Machine-learning estimates, not calculations

[ML-HSE06] wurtzite AlN (P63mc), bromine on the nitrogen site paired with germanium substituting for aluminum: binding energy associated with Br_N(0) + Ge_Al(-1) → Br_N–Ge_Al(-1) = 1.33 eV